Estimates, from a fitted model

Columns: ML-estimated second-order elastic constant C33 [GPa]; ML-estimated thermal conductivity [W/(m K)]
PbTi3: 191 5.9
Mg0.044Hf0.0418Zr0.0022In0.912N: 221 20.6
NaO6: 31.5 1.74
DyP2: 168 2.96
DyNi2CAu2: 249 15.2
Co0.6Ni0.4: 345 142
La0.7Sr0.3CaO3: 173 2.27
Mg0.028Pd0.007Zr0.035In0.93N: 226 24.6
NaBr0.8Cl0.2F6: 32.5 0.99
MgCe2: 46.3 6.6
Cs3Zn4Co3N2Cl11: 36.4 1.00
Sn0.98Cu0.02O2: 435 70
BaHf3BrF13: 67 1.24
Mg0.044Hf0.011Ti0.033Ga0.912N (space group P6_3mc): 331 19.4
CuO2V (space group R-3m): 446 5.2
CaCe2: 34.7 11.6